Estimated by a model fitted to DFT

I4/mmm Ba2SnO4(001) on Fd-3m Ge(110); ML-estimated r2SCAN+rVV10; separation work 0.63 J/m^2